{"compound": "Zr2CuNi3", "space_group": "#99", "method": "ML-r2SCAN meta-GGA", "elastic stiffness constant C33 [GPa]": 279}
{"compound": "Sc8Si21Ge3PdRh7", "space_group": "#47", "method": "ML-r2SCAN meta-GGA", "elastic stiffness constant C33 [GPa]": 227}
{"compound": "La2MgZrTeP3", "space_group": "Pmma", "method": "ML-r2SCAN meta-GGA", "elastic stiffness constant C33 [GPa]": 127}
{"compound": "HfTaZr", "space_group": "#162", "method": "ML-r2SCAN meta-GGA", "elastic stiffness constant C33 [GPa]": 192}
{"compound": "SrSeO3", "space_group": "P-1", "method": "ML-r2SCAN meta-GGA", "elastic stiffness constant C33 [GPa]": 85}
{"compound": "SmZn3P3", "space_group": "#176", "method": "ML-r2SCAN meta-GGA", "elastic stiffness constant C33 [GPa]": 128}
{"compound": "RbNi2Sn", "space_group": "R-3m", "method": "ML-r2SCAN meta-GGA", "elastic stiffness constant C33 [GPa]": 65}
{"compound": "Fe3Si8Ga5", "space_group": "R-3m", "method": "ML-r2SCAN meta-GGA", "elastic stiffness constant C33 [GPa]": 217}
{"compound": "TaPtAs2", "space_group": "#62", "method": "ML-r2SCAN meta-GGA", "elastic stiffness constant C33 [GPa]": 266}
{"compound": "La3Sc3Fe2Ni2Ge6", "space_group": "#63", "method": "ML-r2SCAN meta-GGA", "elastic stiffness constant C33 [GPa]": 160}
{"compound": "SrY2Ga4", "space_group": "#71", "method": "ML-r2SCAN meta-GGA", "elastic stiffness constant C33 [GPa]": 118}
{"compound": "Ba3LiNbTe4Pd3O24", "space_group": "#26", "method": "ML-r2SCAN meta-GGA", "elastic stiffness constant C33 [GPa]": 160}